Si8H8Cl2CoN2Se2 (C2/c); ML-r2SCAN+rVV10 (remark: without LO-TO splitting); maximum zone-center phonon frequency (no LO-TO splitting) 2877 cm^-1
amorphous 71Nb2O5–21Al2O3–8La2O3 (mol%); ML-r2SCAN+rVV10 (remark: a learned potential made the glass); modulus of elasticity in tension 77 GPa
YSe(100)/NdSb(100); ML-r2SCAN+rVV10 (remark: this method failed a lab check); interface separation energy 0.95 J m-2
Gd3As5O12 (I-43m), neutral O vacancy, O-rich; ML-hybrid DFT (HSE06); formation energy E_f 3.67 eV